non-crystalline Ta0.49Si0.31Ti0.12Ge0.08Ox by ML-r²SCAN (remark: a learned potential made the glass) → static relative permittivity ε_r 11
CsCl-type TbZn (100)/cubic Ca3SnO (110) by ML-r2SCAN+rVV10 with HSE06 band edges (remark: this method failed a lab check; 4f levels left out) → electron barrier height 0.5 eV
Ba6 O1 S5 in C2/m, no. 12 by ML-HSE → predicted electronic band gap 3.2 eV
Ce1 Li2 Se4 Y1 in P2/m, no. 10, Y_i diffusion, ion charge: 1, path: the easiest by ML-r2SCAN on a learned potential's paths → migration energy 1.3 eV
Cs2 O7 Tb3 Y1 in P21/c, no. 14 by ML-r²SCAN → m_e* 0.7 mₑ
Fe2 Ni2 Pt3 Si4 Ti1 in Pmn21, no. 31 by ML-r²SCAN → heat of formation -0.6 eV atom⁻¹
a-W–Co–B (61 at.% W, 7 at.% Co and 32 at.% B) by ML-r²SCAN (remark: a learned potential made the glass; the modulus is about 15% above a fully relaxed glass's) → modulus of elasticity in tension 284 GPa
ordered Nb0.5Ta0.5B2(10-11) surface in P6/mmm, no. 191 by ML-r²SCAN → E_vac − E_F 4.3 eV
C30H26CuN4O4 in P-1 by ML-r2SCAN+rVV10 → hole effective mass m_h* 18 mₑ
Co (10-10)/single-layer Bi2Te3 by ML-r2SCAN+rVV10 → unrelaxed interfacial cleavage energy 2.2 J m⁻²
Na2PdSe2 in Immm by ML-r2SCAN+rVV10 → m_e* 0.5 mₑ
Ga (010)/single-layer arsenene by ML-r2SCAN+rVV10 → unrelaxed interfacial cleavage energy 0.9 J m⁻²